Neural-network predictions for possibly hypothetical materials.

Task: estimate the ML-r2SCAN and PBEsol+U result for NaCuHfSeS2 [Cmcm].
Answer: static ε_r 38.3